Ca₂NiRhO₆ (calcium nickel rhodium oxide) (No. 14) | ML-r2SCAN+U | universal anisotropy factor A_U 0.14
Zn-Ti compound Zn₃Ti₄ (No. 176) | ML-r²SCAN | free-carrier plasma energy without interband screening 2.2 eV
Cs₂LiAgF₄ (cesium lithium silver fluoride) (No. 70) | ML-r²SCAN | energy separation ΔE to the next valence band 0.00 eV
Y-Al-Ag compound Y₁₀AlAg₈ (No. 164) | ML-r²SCAN | interband part of Im ε(ω) at a photon energy of 0.5 eV 90
Ca-Bi-Ir-Ru compound Ca₁₀Bi₂Ir₃Ru (No. 186) | ML-r²SCAN | logarithmic volume derivative of the magnetic moment 1.5
Ba-Pt-Li-In compound BaPtLiIn (No. 160) | ML-r²SCAN | interband part of Im ε(ω) at a photon energy of 5 eV 3.7
Li₃NbS₄ (lithium niobium sulfide) (No. 31) | ML-r²SCAN | vibrational contribution to the free energy at 298 K 6 meV per atom
ordered ZnPAs₃ (No. 2) | ML-r2SCAN+rVV10 | electron effective mass for density of states calculations 0.7 m_0